Estimates for ideal, clean interfaces

| Formula | Theory | Remark | Work of separation [J/m2] |
|---|---|---|---|
| orthorhombic GeS(100)/rhombohedral Ca₂PI(0001) | ML-predicted r²SCAN+rVV10 | - | 0.19 |
| hexagonal Ti(0001)/orthorhombic CaTi₂O₄(010) | ML-predicted r²SCAN+rVV10 | - | 4.14 |
| cubic Al(111)/cubic ZrRu(100) | ML-predicted r²SCAN+rVV10 | - | 4.93 |
| cubic YPd₃(110)/cubic Li(100) | ML-predicted r²SCAN+rVV10 | - | 2.57 |
| cubic VTc(110)/cubic InAs(110) | ML-predicted r²SCAN+rVV10 | this method failed a lab check: work of separation | 2.59 |
| rhombohedral Ni₃Se₂(101̄1)/rhombohedral Y₂C(0001) | ML-predicted r²SCAN+rVV10 | - | 2.71 |
| cubic TmIn₃(100)/cubic Ti₃AlC(100) | ML-predicted r²SCAN+rVV10 | - | 2.61 |
| cubic YIr₂(111)/orthorhombic TcP₃(100) | ML-predicted r²SCAN+rVV10 | this method failed a lab check: work of separation | 3.44 |